Surrogate-model predictions

- wurtzite GaN, Sc on Ga's site next to interstitial N: ML-estimated HSE06 binding energy (attraction positive) for Sc_Ga(0) + N_i(+1) → Sc_Ga–N_i(+1) 0.21 eV